# Learned estimates of DFT results (not simulated directly)

Calculations on Mn3CuPo4 [P-42m] with ML-DFT-PBEsol yield a shear modulus of 8 GPa. Calculations on rhombohedral Np3PuRb4S8 [No. 166] with ML-r²SCAN+rVV10 yield a shear modulus of 27 GPa.